Predictions of a model fitted to DFT for materials that may not exist (not first-principles results).

Compound; Space group; Functional; Formation energy [eV per atom]
orthorhombic Be6Zn2CdTe9; Cmmm; ML-r2SCAN+rVV10; -0.40
orthorhombic TiPd4Pt3; Immm; ML-r2SCAN; -0.46
Y2Hf4VGa3Si3Ir4; P-4m2; ML-r2SCAN; -0.92
tetragonal Ge5SbAl4; P4/mmm; ML-r2SCAN; 0.12
hexagonal ErAgSn; P63mc; ML-r2SCAN; -0.65
orthorhombic Co2O(AsO4); Pnnm; ML-r2SCAN+U; -1.31
triclinic C12H19N5O2; P-1; ML-r2SCAN+rVV10; -0.18
tetragonal BaSi2Ag2Ge2Mo3; I4mm; ML-r2SCAN; -0.20